compound & symmetry & system & theory & remark & result \\
\hline
P42/mnm MoO2(100) on Pm-3m ScPt(111) & - & - & ML-r2SCAN+rVV10 & this method failed a lab check & work of separation 2.60 J/m² \\
β-Y$_{2}$O$_{3}$/β-AlGaO$_{3}$ interface on β-AlGaO$_{3}$(010) & - & - & an ML model of a dielectric-dependent hybrid + SOC & this method failed a lab check & hole barrier from the first layer into the second 0.14 eV \\
amorphous Hf89Fe11 oxide & - & - & ML-r2SCAN with HSE06's shift & a learned potential made the glass; this method failed a lab check & predicted Tauc gap 4.61 eV \\
(02$\bar{2}$1) ReSbO$_{6}$ surface & R$\bar{3}$ & from the bulk band edges & ML-hybrid DFT (HSE06) & - & ionization potential 9.70 eV \\